# ML estimates for possibly hypothetical materials (not calculations)

CaF (calcium monofluoride) (P-1, no. 2), at T = 300 K by ML-r2SCAN+rVV10 -> median lifetime (heat carriers) 5.5 ps
Sr4Ni2Ge3N6 (R-3, no. 148), at T = 300 K by ML-DFT-r2SCAN -> median lifetime (heat carriers) 8.8 ps
BiSb3Se6 (R3m), at 300 K by ML-r2SCAN+rVV10 -> median lifetime (heat carriers) 9.4 ps
Cu3Mg2TaO6 (P-1, no. 2), at T = 300 K by ML-r2SCAN+U -> median lifetime (heat carriers) 14.2 ps
Y4Al2O9 (P21/c), at 300 K by ML-DFT-r2SCAN -> median lifetime (heat carriers) 8.8 ps
Sr3BiO3Cl3 (Pnma, no. 62), at T = 300 K by ML-DFT-r2SCAN -> median lifetime (heat carriers) 6.5 ps
LiZn(TeO4)(OH) (P21/c, no. 14), at T = 300 K by ML-r2SCAN+U -> median lifetime (heat carriers) 9.7 ps
Cs2SeCl6 (Fm-3m), at 300 K by ML-r2SCAN+rVV10 -> median lifetime (heat carriers) 5.1 ps
CaMnSiS4 (P21, no. 4), at T = 300 K by ML-r2SCAN+rVV10 -> median lifetime (heat carriers) 4.3 ps
BiHfSbO6 (P-31c, no. 163), at T = 300 K by ML-DFT-r2SCAN -> median lifetime (heat carriers) 4.9 ps
RbInO2 (R-3m, no. 166), at T = 300 K by ML-DFT-r2SCAN -> median lifetime (heat carriers) 7.1 ps
Li3LuMn6Co2SnO18 (R3, no. 146), at T = 300 K by ML-r2SCAN+U -> median lifetime (heat carriers) 13.2 ps
ZnSnAsP (Cc, no. 9), at T = 300 K by ML-DFT-r2SCAN -> median lifetime (heat carriers) 133 ps
Sr3Ta6Si4O26 (P63mc), at 300 K by ML-DFT-r2SCAN -> median lifetime (heat carriers) 1.33 ps
ZrTa3Bi3O14 (P21/m, no. 11), at T = 300 K by ML-r2SCAN+rVV10 -> median lifetime (heat carriers) 2.37 ps
RbPS2 (P-3m1), at 300 K by ML-DFT-r2SCAN -> median lifetime (heat carriers) 3.13 ps